At the ML-DFT (r2SCAN) level, MgGaRhO₄ (space group Imma) shows an electron effective mass of 0.59 m_e. According to ML-DFT (r2SCAN), Sn₃O₂F₂ (space group Cmc2₁) has an electron effective mass of 0.71 m_e. At the ML-DFT (r2SCAN) level, InAl₄S₇ (space group Pmn2₁) shows an electron effective mass of 10.7 m_e. At the ML-DFT (r2SCAN) level, TlPr₃O₆ (space group Cmc2₁) shows an electron effective mass of 0.56 m_e.